# Surrogate-model predictions for known or invented materials (not first-principles results)

## Co<sub>2</sub>(PO<sub>4</sub>)F [P3m1]
ML-r2SCAN+U results
estimated smallest direct band-gap energy E<sub>g</sub>,dir: 3.59 eV

## CuGaAl<sub>2</sub>S<sub>5</sub> [C2]
ML-r2SCANh results
estimated smallest direct band-gap energy E<sub>g</sub>,dir: 2.92 eV